These calculated values have been blurred a little, so none is exact

| Crystal | Symmetry | Case | Method | Remark | Result |
|---|---|---|---|---|---|
| GeO2 | - | Au(i)(+1), α-quartz | approximate r2SCAN | - | migration barrier (along [0 0 1]) 0.49 eV |
| InGaZnO4 | P2/m | Li_Zn-V_In complex, an ordered alloy | approximate HSE06 | the host may rearrange around Li_Zn–v_In(-1); Li_Zn–v_In can rearrange into a lower defect | transition level for -1/-3 relative to the VBM 1.85 eV |
| β-Ga2O3 | - | N_O-Zn_Ga pair | approximate HSE06 | - | binding energy (attraction positive) for N_O(0) + Zn_Ga(-1) → N_O–Zn_Ga(-1) -0.05 eV |
| monoclinic HfO2 | - | complex of Sr at a Hf site and Zr at a Hf site | approximate HSE06 | - | position of the 0/-1 level above the VBM 0.71 eV |
| rock-salt MgO | - | nearest-neighbour pair of the F-on-O substitution and the N-on-O substitution | approximate HSE06 | F_O–N_O(+4) may not be converged; N_O(+4) may not be converged | complex binding energy with E_F at the valence band's top -0.97 eV |
| 4H-SiC | - | N_C substitution beside Cl at a C site | approximate HSE06 | Cl_C–N_C(+4) may not be converged | complex binding energy for total charge +4 -1.29 eV |
| zinc-blende AlAs | - | Cr atom at an interstitial site [+1], unpaired electrons: 5 | approximate HSE06 | - | migration barrier (in all three dimensions) 0.66 eV |
| α-Al2O3 | R-3c | one Ga atom in place of a host Al atom in the first coordination shell of Ca substituting for Al | approximate HSE06 | - | binding energy (positive if they attract) (Ca_Al(+1) + Ga_Al(0) → Ca_Al–Ga_Al(+1)) -0.31 eV |
| Ge | Fd-3m | migration of interstitial Sb, diamond-cubic, charge +1 | approximate r2SCAN | - | kinetic barrier to long-range diffusion (in all three dimensions) 0.79 eV |
| cubic Y2O3 | - | nearest-neighbour configuration of F on the O sublattice and substitutional F on the O site | approximate HSE06 | - | 0/-1 charge-state transition energy above the VBM 4.78 eV |
| rutile SnO2 | - | magnesium atom occupying a tin site | approximate HSE06 | - | -1/-2 level relative to the VBM 1.02 eV |
| diamond cubic Si | Fd-3m | one In atom in place of a host Si atom immediately neighbouring a single Bi atom replacing Si | approximate HSE06 | - | binding energy (Fermi level at mid-gap) 0.31 eV |